| compound | space group | theory | result |
|---|---|---|---|
| HfMgSe₃ | P6₃22 | ML-DFT-r2SCAN | orientation-averaged linear expansion coefficient α(300 K) 12.2 ppm/K |
| BBa₄Ni₆PdY₄ | R-3m | ML-r2SCAN, quasi-harmonic to first order | mean linear thermal expansion coefficient at 300 K from r2SCAN 14.3 ppm/K |
| Ca2SnO4 | I4/mmm | ML-r2SCAN, quasi-harmonic to first order | mean linear thermal expansion coefficient at 300 K from r2SCAN 11.6 ppm/K |
| Cu₄Ge₆NiSiTa₄Y₄ | P-4m2 | ML-r2SCAN, quasi-harmonic to first order | mean linear thermal expansion coefficient at 300 K from r2SCAN 8.8 ppm/K |
| AsBaRb | F-43m | ML-r2SCAN, quasi-harmonic to first order | mean linear thermal expansion coefficient at 300 K from r2SCAN 16.6 ppm/K |
| Co₂UZn₂₀ | Fd-3m | ML-r2SCAN, quasi-harmonic to first order | mean linear thermal expansion coefficient at 300 K from r2SCAN 17.5 ppm/K |
| B₆Sc₂Zn | Cmmm | ML-DFT-r2SCAN | orientation-averaged linear expansion coefficient α(300 K) 7.8 ppm/K |
| Lu4MnNi3O8 | R-3m | ML-r2SCAN, quasi-harmonic to first order | mean linear thermal expansion coefficient at 300 K from r2SCAN 7.2 ppm/K |
| Y3IrGe3 | C2/m | ML-r2SCAN, quasi-harmonic to first order | mean linear thermal expansion coefficient at 300 K from r2SCAN 10.4 ppm/K |
| AsBaCa₃MgRh₃ | Cm | ML-DFT-r2SCAN | orientation-averaged linear expansion coefficient α(300 K) 13.5 ppm/K |
| As₄CoO₉ | P2/c | ML-r2SCAN, quasi-harmonic to first order | mean linear thermal expansion coefficient at 300 K from r2SCAN 9.9 ppm/K |
| Ca₂P₃Sr₂ | C2/m | ML-DFT-r2SCAN | orientation-averaged linear expansion coefficient α(300 K) 12.6 ppm/K |
| MgPd₂Tl | P4/mmm | ML-r2SCAN, quasi-harmonic to first order | mean linear thermal expansion coefficient at 300 K from r2SCAN 21.4 ppm/K |
| Mg4Zn2Ga2O9 | I4/mmm | ML-DFT-r2SCAN | orientation-averaged linear expansion coefficient α(300 K) 9.6 ppm/K |
| Cu₃Pm | P6₃/mmc | ML-r2SCAN, quasi-harmonic to first order | mean linear thermal expansion coefficient at 300 K from r2SCAN 15.6 ppm/K |
| AlCa₃O₆ | P2₁/c | ML-r2SCAN, quasi-harmonic to first order | mean linear thermal expansion coefficient at 300 K from r2SCAN 10.7 ppm/K |
| Ga₆La₂O₉Se₃ | R3m | ML-r2SCAN+U | orientation-averaged linear expansion coefficient α(300 K) 5.4 ppm/K |
| Ru₂SnY | Cmcm | ML-r2SCAN, quasi-harmonic to first order | mean linear thermal expansion coefficient at 300 K from r2SCAN 9.0 ppm/K |
| ordered MgSe₀.₇₅S₀.₂₅ | R3m | ML-DFT-r2SCAN | orientation-averaged linear expansion coefficient α(300 K) 5.5 ppm/K |
| Ag₂CeS₃ | Cmmm | ML-r2SCAN, quasi-harmonic to first order | mean linear thermal expansion coefficient at 300 K from r2SCAN 17.5 ppm/K |
| PtSn₂ | Pnnm | ML-DFT-r2SCAN | orientation-averaged linear expansion coefficient α(300 K) 11.9 ppm/K |
| Ga₂Mn₆N | P4/mmm | ML-r2SCAN, quasi-harmonic to first order | mean linear thermal expansion coefficient at 300 K from r2SCAN 13.3 ppm/K |
| ReCsGa2 | P4/mmm | ML-r2SCAN, quasi-harmonic to first order | mean linear thermal expansion coefficient at 300 K from r2SCAN 17.1 ppm/K |
| Ca₁₁Co₄Mg₉ | R-3 | ML-r2SCAN, quasi-harmonic to first order | mean linear thermal expansion coefficient at 300 K from r2SCAN 18.8 ppm/K |
| HfSn | Pnma | ML-DFT-r2SCAN | orientation-averaged linear expansion coefficient α(300 K) 9.9 ppm/K |
| Ba₅In₁₈O₄₂Sr₁₀ | P2/c | ML-DFT-r2SCAN | orientation-averaged linear expansion coefficient α(300 K) 9.1 ppm/K |
| ε-Au₃In | - | ML-r2SCAN, quasi-harmonic to first order | mean linear thermal expansion coefficient at 300 K from r2SCAN 21.5 ppm/K |
| Mg₃NNbPd₂Ti₃ | Pmma | ML-r2SCAN, quasi-harmonic to first order | mean linear thermal expansion coefficient at 300 K from r2SCAN 9.9 ppm/K |
| GeTi | P2₁3 | ML-DFT-r2SCAN | orientation-averaged linear expansion coefficient α(300 K) 12.9 ppm/K |
| C₇RuW₆ | R3m | ML-DFT-r2SCAN | orientation-averaged linear expansion coefficient α(300 K) 4.0 ppm/K |
| Li₂S₄SnZn | Pmn2₁ | ML-r2SCAN+rVV10, quasi-harmonic to first order | mean linear thermal expansion coefficient at 300 K from r2SCAN 10.4 ppm/K |
| B2Te3 | Cc | ML-DFT-r2SCAN | orientation-averaged linear expansion coefficient α(300 K) 8.9 ppm/K |